Estimated by a model fitted to DFT

At the ML-estimated r2SCAN+rVV10 level, P-6m2 NbN(10-11) on P2/c YTaO4(001) (remark: this method failed a lab check: work of separation) shows a work of separation of 2.31 J/m².

According to ML-estimated r2SCAN+rVV10, Pt(001) on a rock salt-structured KBr(001) substrate (remark: this method failed a lab check: a work of adhesion's change between two substrates) has a work of separation of 0.67 J/m².

At the ML-estimated r2SCAN+rVV10 level, Sc₃InN(100) [Pm3̄m] deposited on PrMg₂(100) [Fd3̄m] shows a work of separation of 2.17 J/m².

At the ML-estimated r2SCAN+rVV10 level, Cu₂GeTe₃(010) [Imm2] deposited on Al₂O₃(100) [C2/m] (remark: this method failed a lab check: work of separation) shows a work of separation of 0.3 J/m².